Estimates for ideal, clean interfaces

At the ML-predicted r2SCAN+rVV10 level, Fd-3m NdPt2(110) on P4/nmm CaHCl(001) (remark: this method failed a lab check: work of separation) shows a work of separation per unit area of 0.5 J m⁻².

At the ML-predicted r2SCAN+rVV10 level, cubic YPt₃ (100) on top of cubic barium zirconate (110) (remark: this method failed a lab check: work of separation) shows a work of separation per unit area of 1.45 J m⁻².

According to ML-predicted r2SCAN+rVV10, the C-terminated Ti₃AlC (001) (antiperovskite structure)–beryllium (0001) interface (remark: this method has passed no lab check, and failed one on pairs that react) has an interface separation energy of 2.99 J m⁻².

According to ML-predicted r2SCAN+rVV10, hexagonal Ta₂AlC (0001) on top of γ′-Cu₃Al (001) has a work of separation per unit area of 4.42 J m⁻².

At the ML-predicted r2SCAN+rVV10 level, C15 PrMg₂ (111) on top of CsCl-type YbIn (111) shows a work of separation per unit area of 1.99 J m⁻².

At the ML-predicted r2SCAN+rVV10 level, cubic LaZn (100) on top of CaFe2O4-type strontium indate (001) (remark: this method failed a lab check: work of separation) shows a work of separation per unit area of 2.24 J m⁻².

At the ML-predicted r2SCAN+rVV10 level, the strontium oxide (110) (rock salt structure)–lithium (110) interface (remark: this method failed a lab check: a work of adhesion's change between two substrates) shows an interface separation energy of 1.45 J m⁻².

At the ML-predicted r2SCAN+rVV10 level, tetragonal AlInAs₂ (100) [zincblende (110)] on top of rhombohedral barium hexafluorotitanate (011̄2) shows a work of separation per unit area of 0.62 J m⁻².

According to ML-predicted r2SCAN+rVV10, bcc niobium (100) on top of tetragonal pentaniobium trisilicide (100) has a work of separation per unit area of 4.36 J m⁻².

At the ML-predicted r2SCAN+rVV10 level, orthorhombic hafnium pentatelluride (010) on top of tetragonal CoPt (001) shows a work of separation per unit area of 1.61 J m⁻².

At the ML-predicted r2SCAN+rVV10 level, cubic MgPd (100) on top of orthorhombic Nb₃B₄ (001) shows a work of separation per unit area of 4.68 J m⁻².

At the ML-predicted r2SCAN+rVV10 level, cubic niobium nitride (100) on top of orthorhombic distrontium silicide (001) (remark: this method failed a lab check: work of separation) shows a work of separation per unit area of 0.99 J m⁻².

At the ML-predicted r2SCAN+rVV10 level, I4/m Nb4N5(001) on I-42m V3S(110) shows a work of separation per unit area of 2.41 J m⁻².

At the ML-predicted r2SCAN+rVV10 level, rhombohedral diyttrium carbide (0001) on top of rhombohedral scandium chloride (0001) (remark: this method failed a lab check: work of separation) shows a work of separation per unit area of 1.25 J m⁻².

At the ML-predicted r2SCAN+rVV10 level, hexagonal zinc (101̄0) on top of orthorhombic barium bromide (101) (remark: this method failed a lab check: work of separation) shows a work of separation per unit area of 0.28 J m⁻².

At the ML-predicted r2SCAN+rVV10 level, hexagonal yttrium diboride (101̄1) on top of A15 Nb₃Au (100) shows a work of separation per unit area of 3.36 J m⁻².